Estimated by a model fitted to DFT

We ran estimated r²SCAN+rVV10 on palladium (111)/tungsten trioxide (−101) (remark: this method failed a lab check: a work of adhesion's change between two substrates) and found that its W_sep is 0.58 J/m^2.
When CuRhO2 (10-11) (R-3m) grown on tin disulfide (0001) (P-3m1) is calculated with estimated r²SCAN+rVV10, the W_sep is 0.36 J/m^2.
We ran estimated r²SCAN+rVV10 on rhodium (111) (Fm-3m) grown on iridium oxide (110) (P42/mnm) and found that its W_sep is 2.54 J/m^2.
When barium disilicate (100) (Pnma) grown on tungsten diselenide (0001) (P63/mmc) is calculated with estimated r²SCAN+rVV10, the W_sep is 0.26 J/m^2.
We ran estimated r²SCAN+rVV10 on beryllium (0001)/TaN-terminated tungsten carbide-structured tantalum nitride (10−11) (remark: this method has passed no lab check, and failed one on pairs that react) and found that its W_sep is 3.37 J/m^2.
When cobalt (111) (Fm-3m) grown on dicalcium silicide (100) (Pnma) is calculated with estimated r²SCAN+rVV10 (remark: this method failed a lab check: work of separation), the W_sep is 1.3 J/m^2.
We ran estimated r²SCAN+rVV10 on copper (111) (Fm-3m) grown on CoPt (101) (P4/mmm) and found that its W_sep is 3.58 J/m^2.
We ran estimated r²SCAN+rVV10 on yttrium phosphate (100) (I41/amd) grown on ScAl3C3 (0001) (P63/mmc) and found that its W_sep is 1.66 J/m^2.